Surrogate-model predictions

zinc-blende BeTe (100)/tetragonal SnF₄ (001) stack; estimated r2SCAN+rVV10; ideal work of separation 1.24 J m⁻²
Cu (001)/TiO2-terminated SrTiO₃ (001) interface; estimated r2SCAN+rVV10 (remark: this method failed a lab check: a work of adhesion's change between two substrates); ideal work of separation 1.23 J m⁻²
cubic Ca (111)/cubic NaCl (110) stack; estimated r2SCAN+rVV10 (remark: this method failed a lab check: work of separation); ideal work of separation 0.41 J m⁻²
spinel MgSc₂S₄ (100)/orthorhombic ZnGeN₂ (010) stack; estimated r2SCAN+rVV10; ideal work of separation 1.34 J m⁻²
bcc W (110)/C49 ZrSi₂ (001) stack; estimated r2SCAN+rVV10; ideal work of separation 4.24 J m⁻²
orthorhombic Cu₂GeTe₃ (101)/tetragonal MoO₂ (100) stack; estimated r2SCAN+rVV10; ideal work of separation 0.63 J m⁻²
perovskite Ti₃AlC (100)/orthorhombic Zr₃AlN (021) stack; estimated r2SCAN+rVV10; ideal work of separation 3.69 J m⁻²
orthorhombic YGe₃ (010)/hexagonal MnSb (10-10) stack; estimated r2SCAN+rVV10; ideal work of separation 1.78 J m⁻²
tetragonal CoSn₂ (110)/C15 YRh₂ (111) stack; estimated r2SCAN+rVV10; ideal work of separation 3.8 J m⁻²
P42/mnm IrO2(110) on P-3m1 SnS2(0001); estimated r2SCAN+rVV10 (remark: this method failed a lab check: work of separation); ideal work of separation 0.4 J m⁻²
α-Ti₂Se (010)/FeB-type ZrGe (001) stack; estimated r2SCAN+rVV10; ideal work of separation 2.26 J m⁻²
cubic ScPt₃ (111)/α-Ti₃SiC₂ (0001) stack; estimated r2SCAN+rVV10; ideal work of separation 5.03 J m⁻²
cubic CoSi (100)/anti-Ruddlesden–Popper Ca₄Bi₂O (001) stack; estimated r2SCAN+rVV10 (remark: this method failed a lab check: work of separation); ideal work of separation 1.27 J m⁻²
I41/amd BaCu2O2(001) on Fm-3m CrN(100); estimated r2SCAN+rVV10; ideal work of separation 1.44 J m⁻²
orthorhombic CoB (001)/rhombohedral Al₂O₃ (01-12) stack; estimated r2SCAN+rVV10 (remark: this method failed a lab check: work of separation); ideal work of separation 1.66 J m⁻²
L21 Co₂FeAl (110)/rhombohedral LaCuO₃ (11-20) stack; estimated r2SCAN+rVV10; ideal work of separation 3.2 J m⁻²